Output of a DFT surrogate for real and hypothetical materials (not calculations).

ML-DFT (r2SCAN) run on NiAsSe [P2_13, no. 198], neutral Se vacancy, under selenium-rich conditions finished: formation energy = 1.91 eV
ML-DFT (r2SCAN) run on SnCdSr [Pnma, no. 62], neutral Sn vacancy, under tin-rich conditions finished: formation energy = 1.91 eV
ML-DFT (r2SCAN) run on AlW3Au4La2 [P-4m2, no. 115], neutral La vacancy, under lanthanum-rich conditions finished: formation energy = 4.21 eV
ML-DFT (r2SCAN) run on PdBe2Se2S [P-4m2, no. 115], neutral S vacancy, under sulfur-rich conditions finished: formation energy = 3.12 eV
ML-DFT (r2SCAN) run on Au3Mg2Sr [Cmcm, no. 63], neutral Mg vacancy, under magnesium-rich conditions finished: formation energy = 1.56 eV
ML-DFT (r2SCAN) run on InBi3S6 [I4_1/amd, no. 141], neutral S vacancy, under sulfur-rich conditions finished: formation energy = 1.58 eV
ML-DFT-PBEsol run on Ti4Cd3CaO12 [Im-3, no. 204], neutral O vacancy, under oxygen-rich conditions finished: formation energy = 4.25 eV
ML-DFT (r2SCAN) run on MoNb5B12 [P6/mmm, no. 191], neutral B vacancy, under boron-rich conditions finished: formation energy = -0.24 eV
ML-DFT (r2SCAN) run on PtIr2Pr [I4_1/amd, no. 141], neutral Pr vacancy, under praseodymium-rich conditions finished: formation energy = 5.33 eV
ML-r2SCAN+rVV10 run on CdZn3Be4Mg2Se10 [I-4m2, no. 119], neutral Cd vacancy, under cadmium-rich conditions finished: formation energy = 3.17 eV
ML-DFT (r2SCAN) run on Ir3Ba2S8 [C2/m, no. 12], neutral Ir vacancy, under iridium-rich conditions finished: formation energy = 1.96 eV
ML-r2SCAN+rVV10 run on Cd2Mg3As2S2 [R-3m, no. 166], neutral S vacancy, under sulfur-rich conditions finished: formation energy = 4.61 eV